Machine-learning estimates, not calculations

{"compound": "film of rubidium iodide (100) [Fm-3m] on AlGaAs2(001) [P-4m2] [zincblende (100)]", "method": "ML-r²SCAN+rVV10", "work of separation [J/m²]": 0.29}
{"compound": "film of Hf3AlN(001) [Cmcm] on tantalum(110) [Im-3m]", "method": "ML-r²SCAN+rVV10", "work of separation [J/m²]": 3.8}
{"compound": "film of Ni3Sn4(100) [C2/m] on hafnium(0001) [P63/mmc]", "method": "ML-r²SCAN+rVV10", "work of separation [J/m²]": 3.66}
{"compound": "film of titanium diboride (10-12) [P6/mmm] on zinc gallate (100) [Fd-3m]", "method": "ML-r²SCAN+rVV10", "remark": "this method failed a lab check: work of separation", "work of separation [J/m²]": 3.82}
{"compound": "film of bismuth oxyselenide (103) [I4/mmm] on thallium bromide (110) [Pm-3m]", "method": "ML-r²SCAN+rVV10", "work of separation [J/m²]": 0.47}
{"compound": "film of trinickel boride (011) [Pnma] on magnesium ditelluride (100) [Pa-3]", "method": "ML-r²SCAN+rVV10", "remark": "this method failed a lab check: work of separation", "work of separation [J/m²]": 1.89}
{"compound": "film of niobium arsenide (101) [I41md] on Cs2HgO2(001) [I4/mmm]", "method": "ML-r²SCAN+rVV10", "remark": "this method failed a lab check: work of separation", "work of separation [J/m²]": 0.38}
{"compound": "film of InGaN2(100) [Pmc21] [wurtzite (11-20)] on beryllium telluride (110) [F-43m]", "method": "ML-r²SCAN+rVV10", "work of separation [J/m²]": 1.06}
{"compound": "Li(110) on HfSi2(111) (C49 structure)", "method": "ML-r²SCAN+rVV10", "remark": "this method has passed no lab check, and failed one on pairs that react", "work of separation [J/m²]": 2.06}
{"compound": "Fm-3m Cu(110) on Pnma Ca2SiO4(010)", "method": "ML-r²SCAN+rVV10", "remark": "this method failed a lab check: work of separation", "work of separation [J/m²]": 1.14}
{"compound": "film of Pt3Te4(0001) [R-3m] on copper(110) [Fm-3m]", "method": "ML-r²SCAN+rVV10", "work of separation [J/m²]": 1.59}
{"compound": "film of lanthanum copper oxyselenide (100) [P4/nmm] on praseodymium bromide (10-10) [P63/m]", "method": "ML-r²SCAN+rVV10", "work of separation [J/m²]": 0.39}
{"compound": "film of trichromium silicide (100) [Pm-3n] on YPd3(100) [Pm-3m]", "method": "ML-r²SCAN+rVV10", "work of separation [J/m²]": 3.78}
{"compound": "film of tantalum diarsenide (20-1) [C2/m] on cadmium telluride (100) [F-43m]", "method": "ML-r²SCAN+rVV10", "remark": "this method failed a lab check: work of separation", "work of separation [J/m²]": 0.48}
{"compound": "film of diniobium carbide (100) [Pnma] on terbium monotelluride (100) [Fm-3m]", "method": "ML-r²SCAN+rVV10", "work of separation [J/m²]": 1.91}
{"compound": "film of AlTi4N3(0001) [P63/mmc] on zinc thiogallate (100) [I-4]", "method": "ML-r²SCAN+rVV10", "remark": "this method failed a lab check: work of separation", "work of separation [J/m²]": 2.56}
{"compound": "film of hafnium(0001) [P63/mmc] on Ir3Si(110) [I4/mcm]", "method": "ML-r²SCAN+rVV10", "work of separation [J/m²]": 6.66}
{"compound": "film of BaAg5(10-10) [P6/mmm] on strontium fluoride (111) [Fm-3m]", "method": "ML-r²SCAN+rVV10", "remark": "this method failed a lab check: work of separation", "work of separation [J/m²]": 0.46}
{"compound": "film of ditantalum nitride (10-10) [P-31m] on MgPd(110) [Pm-3m]", "method": "ML-r²SCAN+rVV10", "work of separation [J/m²]": 2.8}
{"compound": "P4/mmm CoPt(100) on R-3c Ni3C(10-14)", "method": "ML-r²SCAN+rVV10", "work of separation [J/m²]": 4.6}
{"compound": "film of NdGa2(10-12) [P6/mmm] on scandium monosulfide (100) [Fm-3m]", "method": "ML-r²SCAN+rVV10", "work of separation [J/m²]": 1.21}
{"compound": "film of SrZnF4(101) [I41/a] on lithium hexafluorozirconate (10-10) [P-31m]", "method": "ML-r²SCAN+rVV10", "work of separation [J/m²]": 0.84}
{"compound": "Cmcm YGe(001) on Pnma ThS2(001)", "method": "ML-r²SCAN+rVV10", "remark": "this method failed a lab check: work of separation", "work of separation [J/m²]": 1.3}
{"compound": "Fm-3m CoSi2(110) on Cmcm LaRh(010)", "method": "ML-r²SCAN+rVV10", "work of separation [J/m²]": 2.39}
{"compound": "film of Mo3B2(100) [P4/mbm] on zinc rhodium oxide (100) [Fd-3m]", "method": "ML-r²SCAN+rVV10", "remark": "this method failed a lab check: work of separation", "work of separation [J/m²]": 4.88}
{"compound": "film of silver(100) [Fm-3m] on Cu3Sn(100) [Pmmn]", "method": "ML-r²SCAN+rVV10", "work of separation [J/m²]": 2.05}
{"compound": "film of gold(111) [Fm-3m] on Ti3Se4(10-10) [P63/m]", "method": "ML-r²SCAN+rVV10", "work of separation [J/m²]": 1.5}
{"compound": "film of niobium monoboride (001) [Cmcm] on chromium aluminum carbide (0001) [P63/mmc]", "method": "ML-r²SCAN+rVV10", "work of separation [J/m²]": 4.67}
{"compound": "film of LiTl(100) [Pm-3m] on Ti2AlC(0001) [P63/mmc]", "method": "ML-r²SCAN+rVV10", "work of separation [J/m²]": 2.66}
{"compound": "film of V3Ge(100) [Pm-3n] on magnesium fluoride (100) [P42/mnm]", "method": "ML-r²SCAN+rVV10", "remark": "this method failed a lab check: work of separation", "work of separation [J/m²]": 0.91}
{"compound": "Fm-3m Co2FeSi(100) on C2/m Gd3BiO3(100)", "method": "ML-r²SCAN+rVV10", "remark": "this method failed a lab check: work of separation", "work of separation [J/m²]": 2.23}
{"compound": "film of Mo2GaC(0001) [P63/mmc] on calcium iodide (0001) [P-3m1]", "method": "ML-r²SCAN+rVV10", "remark": "this method failed a lab check: work of separation", "work of separation [J/m²]": 0.35}